Estimated by a model fitted to DFT

Within ML-estimated r2SCAN+rVV10, Na(110) (Im3̄m) grown on NiSb₂(110) (Pnnm) is found to have a work of separation of 1.3 J/m². CsICl₂(011̄2) (R3̄m) grown on BaSiO₃(001) (P2₁2₁2₁) was studied in ML-estimated r2SCAN+rVV10, where its work of separation equals 0.29 J/m². CuZn(110) on a ZrO₂(001) (baddeleyite type) substrate was studied in ML-estimated r2SCAN+rVV10 (remark: this method failed a lab check: a work of adhesion's change between two substrates), where its work of separation equals 0.89 J/m². Ti₂InN(0001) (P6₃/mmc) grown on BaS(100) (Fm3̄m) was studied in ML-estimated r2SCAN+rVV10 (remark: this method failed a lab check: work of separation), where its work of separation equals 1.3 J/m².